Machine-learning estimates, not calculations

With surrogate HSE06, we obtain for a Si dopant on a Sn site neighboring a La dopant on a Sn site (Si_{Sn}–La_{Sn}) in alpha-stannous oxide [P4/nmm, tetragonal] (remark: shallow levels aren't counted) a transition level above valence band (+1/-1) of 0.4 eV.
With ML-HSE06, we obtain for a Ge dopant on a La site neighboring a Be dopant on a La site (Ge_{La}–Be_{La}) in rhombohedral LAO [R-3c, rhombohedral] (remark: shallow levels aren't counted) a transition level above valence band (+2/+1) of 0.6 eV.
Calculations on an O interstitial neighboring a P dopant on an O site (O_{i}–P_{O}) in bixbyite indium(III) oxide [Ia-3, cubic] with ML-predicted HSE06 (remark: shallow levels aren't counted) yield a transition level above valence band (+5/+3) of 0.95 eV.
With estimated HSE06, we obtain for W on Hf's site next to interstitial Li in monoclinic HfO2 [P21/c] (remark: shallow levels aren't counted) a transition level above valence band (+1/0) of 4.51 eV.
With estimated HSE06, we obtain for vanadium at an interstitial site neighboring a Nb dopant on a Zr site in monoclinic zirconium dioxide (remark: shallow levels aren't counted) a transition level above valence band (+2/+1) of 3.4 eV.
With ML-predicted HSE06, we obtain for N at an interstitial site neighboring a Ca dopant on an Al site (N_{i}–Ca_{Al}) in θ-aluminum oxide [C2/m, monoclinic] (remark: shallow levels aren't counted) a transition level above valence band (+2/+1) of 0.37 eV.
Calculations on a S dopant on an O site neighboring a Cl dopant on an O site (S_{O}–Cl_{O}) in rutile germania with estimated HSE06 (remark: shallow levels aren't counted) yield a transition level above valence band (+5/+3) of 0.27 eV.
With ML-predicted HSE06, we obtain for Fe at an interstitial site neighboring Nb at a substitutional site (Fe_{i}–Nb_{Ge}) in diamond-cubic germanium (remark: shallow levels aren't counted) a transition level above valence band (+1/0) of 0.5 eV.
With estimated HSE06, we obtain for Be on Ce's site next to Na on Ce's site in ceria (CeO2) [Fm-3m] (remark: shallow levels aren't counted) a transition level above valence band (-2/-3) of 1.54 eV.
With ML-predicted HSE06, we obtain for Cl at an interstitial site neighboring C at an interstitial site (Cl_{i}–C_{i}) in cubic yttria (remark: shallow levels aren't counted) a transition level above valence band (+4/+3) of 0.98 eV.
Calculations on Ge on Si's site next to O on Si's site in 3C-SiC [F-43m] with ML-predicted HSE06 (remark: shallow levels aren't counted) yield a transition level above valence band (+2/+1) of 0.73 eV.
With ML-estimated HSE06, we obtain for a Si-site vacancy neighboring a Lu dopant on a Si site (V_{Si}–Lu_{Si}) in zinc blende Si0.5Ge0.5 (ordered alloy structure) (remark: shallow levels aren't counted) a transition level above valence band (+1/0) of 0.13 eV.
With ML-estimated HSE06, we obtain for a Sr dopant on a B site neighboring an As dopant on a B site (Sr_{B}–As_{B}) in zinc blende boron nitride (remark: shallow levels aren't counted) a transition level above valence band (+1/-1) of 4.31 eV.
Calculations on vanadium at an interstitial site neighboring a N antisite on the O site in disilicon dinitride oxide (Si2N2O) [Cmc21, orthorhombic] with estimated HSE06 (remark: shallow levels aren't counted) yield a transition level above valence band (0/-1) of 5.41 eV.
With estimated HSE06, we obtain for Cr at an interstitial site neighboring Ag at a substitutional site (Cr_{i}–Ag_{Si}) in c-silicon (remark: shallow levels aren't counted) a transition level above valence band (+1/0) of 0.41 eV.
Calculations on a Zn dopant on a Si site neighboring an Y dopant on a Si site (Zn_{Si}–Y_{Si}) in α-quartz silicon dioxide [P3221, trigonal] with surrogate HSE06 (remark: shallow levels aren't counted) yield a transition level above valence band (-1/-2) of 3.19 eV.
With ML-HSE06, we obtain for an Y dopant on a Ga site neighboring a Ga antisite on the Sb site (Y_{Ga}–Ga_{Sb}) in gallium antimonide-I (remark: shallow levels aren't counted) a transition level above valence band (-1/-2) of 0.35 eV.
Calculations on a Sn dopant on an Al site neighboring a Hf dopant on an Al site (Sn_{Al}–Hf_{Al}) in wurtzite aluminum nitride with ML-predicted HSE06 (remark: shallow levels aren't counted) yield a transition level above valence band (+2/0) of 3.67 eV.
Calculations on Sb on Sn's site next to interstitial O in rutile SnO2 [P42/mnm] with ML-HSE06 (remark: shallow levels aren't counted) yield a transition level above valence band (+1/-1) of 2.12 eV.
Calculations on Cu at an interstitial site neighboring a C dopant on a Sc site (Cu_{i}–C_{Sc}) in cubic scandia [Ia-3, cubic] with surrogate HSE06 (remark: shallow levels aren't counted) yield a transition level above valence band (+4/+3) of 0.24 eV.
Calculations on an As dopant on an In site neighboring an As dopant on an In site (As_{In}–As_{In}) in cubic indium(III) phosphide [F-43m, cubic] with ML-estimated HSE06 (remark: shallow levels aren't counted) yield a transition level above valence band (+2/+1) of 0.89 eV.
Calculations on Cu at an interstitial site neighboring a Ga dopant on a Mg site (Cu_{i}–Ga_{Mg}) in B1 magnesia with ML-HSE06 (remark: shallow levels aren't counted) yield a transition level above valence band (0/-2) of 6.25 eV.
With ML-HSE06, we obtain for Ni at an interstitial site neighboring a Zr dopant on a Zn site (Ni_{i}–Zr_{Zn}) in B4 zinc(II) oxide (remark: shallow levels aren't counted) a transition level above valence band (+2/+1) of 2.42 eV.
With ML-estimated HSE06, we obtain for C at an interstitial site neighboring a C dopant on a N site (C_{i}–C_{N}) in beta-silicon nitride (remark: shallow levels aren't counted) a transition level above valence band (+1/0) of 2.56 eV.